Estimates, from a fitted model

Columns: ML-estimated bulk modulus B [GPa]; ML-estimated Debye characteristic temperature [kelvin]; ML-estimated formation energy [eV/atom]; ML-estimated thermal conductivity λ [W m⁻¹ K⁻¹]
ErAl4 is 79, 369, -0.33, 27.7
GaP3O9 is 35, 442, -2.41, 3.21
O(Mo3Se4)2 is 60, 218, -0.69, 2.60
Mn3N is 150, 484, -0.31, 12.3
Al3Ru2 is 190, 529, -0.72, 59
Zn0.93Be0.07Te is 52, 230, -0.59, 6.2
CeC is 90, 286, -0.47, 10.6
Sn2BAsF12 is 16, 204, -2.49, 1.11
NiMn3 is 100, 426, -0.14, 17.2
Sc4N2.85Cl0.15 is 160, 628, -1.85, 27.1
VI5 is 10, 102, -0.35, 0.68
Al2TeC is 100, 419, -0.39, 18.7
NbPd is 200, 338, -0.32, 45.7
Cs2Ti0.9Mo0.1Cl6 (Fm-3m) is 12, 145, -2.07, 0.57
CeZn3 is 68, 256, -0.36, 17.7
Zr0.92Hf0.08C0.94 is 220, 681, -1.07, 28.8
MnCs4Te8 is 15, 117, -0.77, 0.54
Gd3YMoN6 is 130, 396, -1.47, 2.58
Na3Mg20Ge14 is 49, 371, -0.28, 3.88
Ca0.95Pr0.05F2.0122 (Fm-3m) is 80, 499, -4.26, 6.7
Au0.4Pd0.6Te2 (P-3m1) is 58, 188, -0.21, 12.3
Fe4V2Te9 is 33, 177, -0.28, 1.37
ScAs3SO10 is 32, 310, -1.86, 2.27
Re3O is 350, 375, -0.35, 26.6
ZrTi4C2N7 is 220, 676, -1.31, 10.0
CGaOZr3 is 170, 441, -1.57, 9.5
Al2SiS5 is 50, 400, -1.17, 3.05
CuS2F is 37, 271, -0.69, 2.08
EuCa4P12 is 50, 347, -0.86, 1.73
CdTa2O6 is 180, 409, -2.75, 3.71
Sr3Mg2Cl10 is 34, 248, -2.62, 1.17
LaAlSe3 is 61, 249, -1.69, 0.97